These calculated values have been blurred a little, so none is exact

{"formula": "bixbyite Y2O3", "case": "vacancy on the O site beside Hf replacing an Y atom", "xc": "approximate HSE06", "remark": "at or just beyond a band edge in HSE06", "location of ε(-2/-3) above the valence band edge [eV]": 5.91}
{"formula": "diamond cubic Si", "case": "single Ga atom replacing Si and a single Co interstitial side by side", "xc": "approximate HSE06", "binding energy for Ga_Si(-1) + Co_i(+1) → Ga_Si–Co_i(0) [eV]": 1.34}
{"formula": "4H-SiC", "case": "H atom at an interstitial site beside B substituting for Si", "xc": "approximate HSE06", "binding energy (positive if they attract) (B_Si(-1) + H_i(0) → B_Si–H_i(-1)) [eV]": 1.24}
{"formula": "cubic BN", "case": "1NN complex of O on the N sublattice with substitutional O on the N site", "xc": "approximate HSE06", "binding energy (positive if they attract) (between neutral defects) [eV]": 1.99}
{"formula": "bixbyite In2O3", "case": "F_O substitutional defect directly beside N on the O sublattice", "xc": "approximate HSE06", "binding energy (positive if they attract) (F_O(+1) + N_O(+1) → F_O–N_O(+2)) [eV]": -0.08}
{"formula": "rock-salt MgO", "case": "Ga atom occupying a Mg site next to Na in place of one Mg atom", "xc": "approximate HSE06", "pair binding energy at total charge 0 [eV]": 0.59}
{"formula": "α-Al2O3", "case": "complex of interstitial H and a vacant Al site at nearest-neighbour separation", "xc": "approximate HSE06", "distance of the -1/-2 level below the conduction band [eV]": 5.93}
{"formula": "rutile GeO2", "case": "nearest-neighbor pair of silicon in place of one germanium atom and aluminum substituting for germanium", "xc": "approximate HSE06", "thermodynamic charge transition level (0/-1) from the valence band [eV]": 0.27}